Surrogate-model predictions

formula & theory & remark & work of separation W_sep [J m⁻²] \\
\hline
Ni(111) on Ni2Si(100) (Co2Si type) & ML-estimated r²SCAN+rVV10 & this method has passed no lab check, and failed one on pairs that react & 4 \\
cubic LaRh2(100)/hexagonal TlInS2(10-10) junction & ML-estimated r²SCAN+rVV10 & this method failed a lab check: work of separation & 1.6 \\
Pm-3m NbRh3(111) on P63/mmc Dy(0001) & ML-estimated r²SCAN+rVV10 & - & 3.9 \\
cubic Rh(110)/orthorhombic K2PtS2(011) junction & ML-estimated r²SCAN+rVV10 & this method failed a lab check: work of separation & 1.3 \\